Compound, Symmetry, Functional, Remark, Result
Pd(100)/GeS monolayer junction, -, ML-r²SCAN+rVV10 with HSE06 band edges, this method failed a lab check, n-type Schottky barrier height 0.99 eV
TlV2Cu5Ni12O18, P4/mmm, ML-r²SCAN+U, without LO-TO splitting, highest-frequency Γ mode without LO–TO splitting 698 1/cm